Surrogate-model predictions

{"formula": "baddeleyite-type HfO2", "case": "complex of W replacing Hf and Cu replacing Hf", "xc": "ML-predicted DFT-HSE06", "binding energy (positive if they attract) (Cu_Hf(-2) + W_Hf(+2) → Cu_Hf–W_Hf(0)) [eV]": 1.38}
{"formula": "m-ZrO2", "case": "complex of Sn replacing Zr and P replacing Zr", "xc": "ML-estimated DFT-HSE06", "binding energy (positive if they attract) (between neutral defects) [eV]": 0.43}
{"formula": "α-GaN", "case": "complex of the Ga self-interstitial and W replacing Ga", "xc": "estimated DFT-HSE06", "binding energy (positive if they attract) (W_Ga(+1) + Ga_i(+2) → W_Ga–Ga_i(+3)) [eV]": 0.67}
{"formula": "sapphire (Al2O3)", "case": "complex of Fe replacing Al and Ca replacing Al", "xc": "ML-estimated DFT-HSE06", "binding energy (positive if they attract) (between neutral defects) [eV]": 1.01}
{"formula": "3C-SiC", "sg": "F-43m", "case": "complex of O in an interstitial position and In replacing Si", "xc": "ML-predicted DFT-HSE06", "binding energy (positive if they attract) (In_Si(0) + O_i(+1) → In_Si–O_i(+1)) [eV]": 0.68}
{"formula": "diamond cubic Si", "sg": "Fd-3m", "case": "complex of O in an interstitial position and a Pd substitutional", "xc": "surrogate DFT-HSE06", "binding energy (positive if they attract) (Pd_Si(0) + O_i(0) → Pd_Si–O_i(0)) [eV]": 0.57}
{"formula": "low quartz (SiO2)", "case": "complex of Be replacing Si and As replacing O", "xc": "ML-DFT-HSE06", "binding energy (positive if they attract) (As_O(0) + Be_Si(-2) → As_O–Be_Si(-2)) [eV]": 1}